Surrogate-model predictions

* Fm-3m scandium dodecaboride (110) deposited on I4/mmm Sr2ZnN2(001): ML-r²SCAN+rVV10 (remark: this method failed a lab check: work of separation) work of separation 1.8 J/m²
* Pnma SRO(010) deposited on Cmcm titanium disilicide (010): ML-r²SCAN+rVV10 work of separation 4.3 J/m²
* Pm-3m barium stannate (100) deposited on P4/nmm lanthanum oxyfluoride (100): ML-r²SCAN+rVV10 work of separation 1.5 J/m²
* Pnma iridium monosilicide (011) deposited on Fm-3m lanthanum dihydride (111): ML-r²SCAN+rVV10 work of separation 2.4 J/m²
* I4/mmm Sr2ZnN2(110) deposited on Fm-3m rubidium fluoride (100): ML-r²SCAN+rVV10 work of separation 0.4 J/m²
* I4/mmm WSi2(001) on R-3m CdCl2(0001): ML-r²SCAN+rVV10 (remark: this method failed a lab check: work of separation) work of separation 0.3 J/m²
* P6_3/mmc lanthanum(0001) deposited on Cmcm tantalum monoboride (001): ML-r²SCAN+rVV10 work of separation 3.1 J/m²
* C2/m Nb2Se(100) deposited on P6_3/mmc rhenium(10-10): ML-r²SCAN+rVV10 work of separation 3.1 J/m²
* gallium(010)/WC-ended ditungsten carbide (110) (ζ-Fe2N structure): ML-r²SCAN+rVV10 (remark: this method has passed no lab check, and failed one on pairs that react) work of separation 3 J/m²
* Pnma BaCu2Se2(001) deposited on R-3m RbTmO2(10-14): ML-r²SCAN+rVV10 work of separation 0.9 J/m²
* Fm-3m actinium(100) deposited on Pnma lanthanum chromite (100): ML-r²SCAN+rVV10 (remark: this method failed a lab check: work of separation) work of separation 1.9 J/m²
* Pm-3m Pd3Sn(110) on Pm-3m KMgH3(110): ML-r²SCAN+rVV10 (remark: this method failed a lab check: work of separation) work of separation 2.1 J/m²
* Fm-3m hafnium nitride (100) deposited on P6_3/mmc erbium(10-11): ML-r²SCAN+rVV10 work of separation 2.4 J/m²
* I4/mmm Hf3Te2(001) deposited on F-43m zinc sulfide (100): ML-r²SCAN+rVV10 (remark: this method failed a lab check: work of separation) work of separation 0.5 J/m²
* P21/m Ir4Si5(001) on F-43m CdS(110): ML-r²SCAN+rVV10 (remark: this method failed a lab check: work of separation) work of separation 1.5 J/m²
* Fm-3m Th(100) on Im-3m Mo(100): ML-r²SCAN+rVV10 work of separation 3.9 J/m²
* P-3m1 tantalum hemicarbide (01-11) deposited on P4_2/mmc platinum(II) sulfide (112): ML-r²SCAN+rVV10 (remark: this method failed a lab check: work of separation) work of separation 3 J/m²
* I4/mmm MoSi2(001) on P4mm BaTiO3(100): ML-r²SCAN+rVV10 (remark: this method failed a lab check: work of separation) work of separation 1.7 J/m²
* Im-3m tungsten(110) deposited on F-43m copper(I) iodide (110): ML-r²SCAN+rVV10 (remark: this method failed a lab check: work of separation) work of separation 1.5 J/m²
* Pnma dicobalt silicide (100) deposited on P6_3/m Nb3Se4(10-10): ML-r²SCAN+rVV10 work of separation 2.4 J/m²
* Im-3m K(100) on P21/c NdS2(100): ML-r²SCAN+rVV10 (remark: this method failed a lab check: work of separation) work of separation 0.7 J/m²
* I4/mmm NbGa3(101) deposited on Fm-3m terbium nitride (100): ML-r²SCAN+rVV10 (remark: this method failed a lab check: work of separation) work of separation 1.9 J/m²
* R-3m PdCoO2(0001) on F-43m SiGe(110): ML-r²SCAN+rVV10 (remark: this method failed a lab check: work of separation) work of separation 4.4 J/m²
* Fm-3m nickel disilicide (110) deposited on I-4 zinc gallium selenide (100): ML-r²SCAN+rVV10 (remark: this method failed a lab check: work of separation) work of separation 0.4 J/m²
* Im-3m sodium(110) deposited on I4/mcm dicobalt boride (101): ML-r²SCAN+rVV10 work of separation 1.6 J/m²
* platinum(001)/Al-ended Ti2AlC(0001) (211 MAX structure): ML-r²SCAN+rVV10 (remark: this method has passed no lab check, and failed one on pairs that react) work of separation 5.7 J/m²
* P-3m1 Ta2C(01-11) on Fm-3m LiCl(100): ML-r²SCAN+rVV10 (remark: this method failed a lab check: work of separation) work of separation 0.4 J/m²
* Pm-3m YZn(110) on P42/ncm AuBr(001): ML-r²SCAN+rVV10 (remark: this method failed a lab check: work of separation) work of separation 2.2 J/m²
* Pm-3m FeCo(110) deposited on P6/mmm SrPd5(11-21): ML-r²SCAN+rVV10 work of separation 3 J/m²
* Pm-3m Cu3Au(110) deposited on P-42_1c tetrapalladium sulfide (100): ML-r²SCAN+rVV10 work of separation 3.3 J/m²
* cobalt aluminide (110)/silica(110) (rutile structure): ML-r²SCAN+rVV10 (remark: this method failed a lab check: a work of adhesion's change between two substrates) work of separation 1.1 J/m²
* I4/m Zr5Te4(110) on Cmcm Ta3N5(001): ML-r²SCAN+rVV10 (remark: this method failed a lab check: work of separation) work of separation 1.6 J/m²